crystal & space group & case & method & result \\
\hline
YCr(BO3)2 & R-3 & evaluated at temperature T = 300 K & ML-r2SCAN+U & ρc_v 2.51 MJ/(m³ K) \\
Na2IrH5 & Pnma & - & ML-r2SCAN shifted to the HSE06 gap & real refractive index (589 nm) 1.96 \\
Zr4Ta11Zn6BN6 & Cmc2_1 & - & ML-r2SCAN & predicted electronic band gap E_g with SOC included 0.00 eV \\
LaRhAg & Cmcm & - & ML-r2SCAN & ZPVE 17.6 meV per atom \\